Formula; Symmetry; Case; Method; Result
orthorhombic Ge1 Hf1 Rh1; Pnma; neutral vacancy on the Hf sublattice, Hf-rich growth conditions; ML-DFT (r2SCAN); E_f 3.10 eV
Zr3Nb10Cu3Sn3S20; P4mm; (110) surface; ML-DFT (PBEsol); surface energy σ 0.89 J/m^2